Formula, Space group, Case, Functional, Result
HgGa2S4, "I-4, No. 82", -, ML-r2SCAN, "lattice contribution to the thermal conductivity at 300 K (directional average, single isotope per element, r2SCAN + BTE) 2.54 W/mK"
NaCuZnSnTe4, "I-4, No. 82", temperature: 300, ML-r²SCAN+rVV10, "lattice contribution to the thermal conductivity at 300 K (directional average, single isotope per element, r2SCAN + BTE) 1.54 W/mK"
Dy2MgSeO7, P21/m, at 300 K, ML-r2SCAN, lattice thermal conductivity without isotope scattering 5.3 W/mK
CdSc2S4, Fd-3m, at 300 K, ML-r²SCAN+rVV10, lattice thermal conductivity without isotope scattering 7.0 W/mK
BaZr2CoFeBiSb2, "P3m1, No. 156", temperature: 300, ML-r2SCAN, "lattice contribution to the thermal conductivity at 300 K (directional average, single isotope per element, r2SCAN + BTE) 4.7 W/mK"
H26C23SN8O5, "Cm, No. 8", evaluated at temperature T = 300 K, ML-r2SCAN, lattice thermal conductivity without isotope scattering 1.50 W/mK
Pr4O4Se3, "P21, No. 4", evaluated at temperature T = 300 K, ML-r2SCAN, lattice thermal conductivity without isotope scattering 3.6 W/mK
Be2Sn3Mo2O12, "C2/m, No. 12", temperature: 300, ML-r2SCAN, "lattice contribution to the thermal conductivity at 300 K (directional average, single isotope per element, r2SCAN + BTE) 16.3 W/mK"
Li2Ca2Pb2Mg3Ba4S16, "I-42d, No. 122", -, ML-r2SCAN, "lattice contribution to the thermal conductivity at 300 K (directional average, single isotope per element, r2SCAN + BTE) 0.80 W/mK"
CaMg2Zn6Cd3Se4S8, "P-1, No. 2", evaluated at temperature T = 300 K, ML-r2SCAN, lattice thermal conductivity without isotope scattering 4.0 W/mK
Rb2LiBiO3, "P213, No. 198", temperature: 300, ML-r2SCAN, "lattice contribution to the thermal conductivity at 300 K (directional average, single isotope per element, r2SCAN + BTE) 0.78 W/mK"
WTe2, "P63/mmc, No. 194", -, ML-r²SCAN+rVV10, "lattice contribution to the thermal conductivity at 300 K (directional average, single isotope per element, r2SCAN + BTE) 18.9 W/mK"
Tl2TiF6, "R-3m, No. 166", temperature: 300, ML-r²SCAN+rVV10, "lattice contribution to the thermal conductivity at 300 K (directional average, single isotope per element, r2SCAN + BTE) 0.58 W/mK"
Ru2Si3, "P-4c2, No. 116", -, ML-r²SCAN+rVV10, "lattice contribution to the thermal conductivity at 300 K (directional average, single isotope per element, r2SCAN + BTE) 5.1 W/mK"
AlScCF2, P3m1, at 300 K, ML-r2SCAN, lattice thermal conductivity without isotope scattering 10.3 W/mK
BeScInS4, Imma, at 300 K, ML-r2SCAN, lattice thermal conductivity without isotope scattering 5.7 W/mK
ordered Sr1.5Ca1.5AsP, "P-6, No. 174", -, ML-r2SCAN, "lattice contribution to the thermal conductivity at 300 K (directional average, single isotope per element, r2SCAN + BTE) 1.81 W/mK"
MgBe3Te4, P63mc, temperature: 300, ML-r2SCAN, "lattice contribution to the thermal conductivity at 300 K (directional average, single isotope per element, r2SCAN + BTE) 22.4 W/mK"
AgIn3As2S2, P-4m2, -, ML-r²SCAN+rVV10, "lattice contribution to the thermal conductivity at 300 K (directional average, single isotope per element, r2SCAN + BTE) 1.66 W/mK"
ordered MgGaSbTe0.75Se3.25, "R3m, No. 160", evaluated at temperature T = 300 K, ML-r2SCAN, lattice thermal conductivity without isotope scattering 2.08 W/mK
YPaO4, R-3m, temperature: 300, ML-r2SCAN, "lattice contribution to the thermal conductivity at 300 K (directional average, single isotope per element, r2SCAN + BTE) 10.1 W/mK"
CsRb3Cu2As2, Pm, temperature: 300, ML-r²SCAN+rVV10, "lattice contribution to the thermal conductivity at 300 K (directional average, single isotope per element, r2SCAN + BTE) 0.61 W/mK"
In3CrS6, R3, at 300 K, ML-r2SCAN, lattice thermal conductivity without isotope scattering 3.8 W/mK
ordered Rb0.5Na0.5TaTeO6, "Cmm2, No. 35", temperature: 300, ML-r2SCAN, "lattice contribution to the thermal conductivity at 300 K (directional average, single isotope per element, r2SCAN + BTE) 2.84 W/mK"
PuF3, "P4/nnc, No. 126", evaluated at temperature T = 300 K, ML-r²SCAN+U+rVV10, lattice thermal conductivity without isotope scattering 3.5 W/mK
NiTeO4, "P-421m, No. 113", evaluated at temperature T = 300 K, ML-r²SCAN+U, lattice thermal conductivity without isotope scattering 21.2 W/mK
Zn3NbTe4, "P-43m, No. 215", -, ML-r2SCAN, "lattice contribution to the thermal conductivity at 300 K (directional average, single isotope per element, r2SCAN + BTE) 3.8 W/mK"
KIrSeS, "P-3m1, No. 164", evaluated at temperature T = 300 K, ML-r2SCAN, lattice thermal conductivity without isotope scattering 9.5 W/mK
CsK5BaSi8O20, "Pm, No. 6", temperature: 300, ML-r2SCAN, "lattice contribution to the thermal conductivity at 300 K (directional average, single isotope per element, r2SCAN + BTE) 0.79 W/mK"
Ba3CaU2O9, "P-3m1, No. 164", evaluated at temperature T = 300 K, ML-r²SCAN+U, lattice thermal conductivity without isotope scattering 2.91 W/mK
Fr2YCrO4, "R-3m, No. 166", temperature: 300, ML-r2SCAN, "lattice contribution to the thermal conductivity at 300 K (directional average, single isotope per element, r2SCAN + BTE) 5.1 W/mK"
Na2Co(H2P2Te7)2·2H2O, "P-1, No. 2", evaluated at temperature T = 300 K, ML-r²SCAN+U, lattice thermal conductivity without isotope scattering 0.56 W/mK